Values estimated by a neural network for known or invented materials (not first-principles results).

compound	space group	case	functional	remark	result
Bi2CoS4 (2L)	-	-	ML-r2SCAN+rVV10	this method failed a lab check	interfacial work of separation 0.35 J m⁻²
(10-2) Ca2RuO6 surface	P21/c, no. 14	-	ML-r2SCAN	-	E_vac − E_VBM 6.3 eV
CuZnO2	Pmc21, no. 26	Cu vacancy diffusion, ion charge: 2, path: the easiest	ML-HSE06 on a learned potential's paths	-	migration barrier 1.0 eV
C26H32Nb2O13	C2, no. 5	-	ML-r2SCAN+rVV10	-	mh 12 m0
(10-1) CsNbI3FCl2 surface	P1, no. 1	-	ML-r2SCAN+rVV10	-	surface formation energy 0.1 J m⁻²
TiSi in contact with BeTe(001)	-	-	ML-r2SCAN	-	interfacial energy γ 1.1 J m⁻²
PbTiO3/BiGaO3 on Ba0.5Ca0.5HfO3(001)	-	-	an ML model of a dielectric-dependent hybrid with spin–orbit coupling	this method failed a lab check	band offset VBM(first layer) − VBM(second layer) 0.2 eV
RbCuCl4	C2/c	-	ML-r2SCAN+rVV10	-	mh 5 m0
amorphous SiO2–HfO2 dielectric stack incorporating a layer of Zr–Al–O with cation fractions of 75% Zr and 25% Al	-	-	ML-r2SCAN	a learned potential made the glass; this method failed a lab check; the HfO2 is largely crystalline	threshold voltage shift -0.03 V
Sc2CrCuPd4	P4mm	-	ML-r2SCAN	-	bare plasma frequency ωpl 3.2 eV
Sr2YSnGe6N11	P-4m2, no. 115	T = 300 K	ML-r2SCAN	-	kL (no isotope scattering) 3 W/m-K
Cu3(PO4)2	P-1, no. 2	-	ML-HSE06	-	estimated energy gap 3.8 eV